At the ML-DFT-r2SCAN level, Ge at infinite dilution in face-centered cubic elemental silver shows a heat of solution from its element of 0.46 eV.